Estimates from a network trained on simulations for known or invented materials

compound; symmetry; theory; bulk modulus K [GPa]
Al9Zn6Ag20W5; R3m; ML-r2SCAN; 125
Ta4Co3Au2; I4/mcm; ML-r2SCAN; 206
Rb2Zn3O4; C2/c; ML-r2SCAN; 75
Li6Cu2ZnGe3; Imm2; ML-r2SCAN+rVV10; 64
Mg3Pt2Ag; Cmmm; ML-r2SCAN; 109
Pb3Cd2O8; C2/m; ML-r2SCAN; 111
LiSr2AlSn2; Ibam; ML-r2SCAN; 36.1
K2Ga4O7; P-31m; ML-r2SCAN+rVV10; 143
HfNiPd2; P63/mmc; ML-r2SCAN; 195
Al9O22N2; Cmmm; ML-PBEsol; 164
FeCo2SiTeO8; C2/m; ML-r2SCAN+U; 145
vlasovite (Na2ZrSi4O11); C2/c; ML-r2SCAN; 82
Sr6Ca2MgTe9; P-3m1; ML-r2SCAN+rVV10; 38.8
Sr11Os4O24; I41/a; ML-r2SCAN; 105
Se2Tm2Co3; R-3m; ML-r2SCAN; 90
ordered Zr0.125Ti0.875NbC2; P-1; ML-r2SCAN; 287